Properties predicted by machine learning for known or invented materials (not calculations):

[ML-r2SCAN+D4] trigonal ZrSeS(11-20) surface (space group P3m1, No. 156): ionization potential = 5.9 eV